Machine-learning estimates for materials that may not exist:

Compound, Space group, Case, Theory, Result
tetragonal NbCuNi2, #129, -, ML-PBEsol+SOC, electrical resistivity at 300 K 21 μΩ cm
SrRhP, Pnma, (210) surface, ML-r²SCAN, work function φ 3.0 eV